Surrogate-model predictions

crystal & space group & case & method & result \\
\hline
monoclinic HfO2 & - & As on Hf's site next to interstitial F & estimated HSE06 & E_B (neutral) 2.84 eV \\
SiC & P63mc & Ta migration by the vacancy mechanism, 4H, on C's site, paired with a vacancy of C, charge -2 & ML-estimated r2SCAN & rate-limiting migration barrier 3.88 eV \\